formula, symmetry, system, method, remark, result
Ba2CaBeHg2W2O12, R3m, (11-20) surface, ML-r2SCAN+rVV10, -, E_surf 0.8 J/m²
Sm2Pt3B5, Ibam, -, ML-r²SCAN, 4f levels left out, predicted E_g 0.0 eV
InAs1−xPx (x = 0.3125)/InAs1−xPx (x = 0.875) interface grown on GaAs(110), -, -, ML-HSE06+SOC, this method failed a lab check, conduction band offset (InAs0.125P0.875 relative to InAs0.6875P0.3125) 0.3 eV
Hf3Sc2GeO2, P21/m, -, ML-r²SCAN, -, formation energy from the elements -1.7 eV per atom
"amorphous gallium-selenium-sulfur (45 at.% Ga, 34 at.% Se and 21 at.% S)", -, -, ML-r2SCAN+rVV10, a learned potential made the glass, ρ 4.4 g/cm3
InKTe3Zn, P4_2/mnm, indium vacancy, ML-r2SCAN+rVV10 with HSE06 band edges, further charges may be stable, (0/-) defect level above the top of the valence band 0.6 eV
BaHf2S6Te, Pmn2_1, -, ML-HSEsol, without LO-TO splitting, highest-frequency Γ mode without LO–TO splitting 423 cm^-1
GaMg2NaTe4, I-42m, -, ML-r2SCAN+rVV10, -, predicted E_g 2.2 eV